ML-r²SCAN gives the Ga2AsP(001)–NbAl3 interface an interface energy E_int of 1.2 J m-2.

ML-r²SCAN gives the c-BN(110)–Cu2As interface an interface energy E_int of 3.5 J m-2.

ML-r²SCAN gives the CdS(0001)–Ti2Ga interface an interface energy E_int of -0.6 J m-2.

ML-r²SCAN gives the Si(110)–MgCu2 interface, with interfacial O an interface energy E_int of -0.6 J m-2.